Properties predicted by machine learning for materials that may not exist

| Crystal | Space group | Method | Result |
|---|---|---|---|
| La3Pd2Ru9 | Immm | ML-r²SCAN | −ε_1/ε_2 at 633 nm 0.16 |
| Ta3Nb12Al3Zn2Pt16 | P21/m | ML-r²SCAN | imaginary part of the interband dielectric function at 1 eV 46.3 |
| VPO2N2 | C2/m | ML-r²SCAN | lateral contraction ratio ν 0.272 |
| CaKScS3 | C2/m, monoclinic | ML-r²SCAN | electron DOS mass m_de 1.38 m_0 |
| GaSb0.9375As0.0625/In0.1875Al0.8125As0.375Sb0.625 heterojunction, strained to InAs (001) | - | ML-HSE06 + SOC | predicted band gap of GaAs0.0625Sb0.9375 0.535 eV |
| KNa3La2PaN9 | C2/m, monoclinic | ML-r²SCAN | predicted min. direct gap 0.82 eV |
| Ni4Ga3 | R-3, rhombohedral | ML-r²SCAN | imaginary part of the interband dielectric function at 5 eV 10.7 |
| NaAlP2S6 | Fdd2, orthorhombic | ML-r²SCAN | zero-point energy (ZPE) 51.1 meV per atom |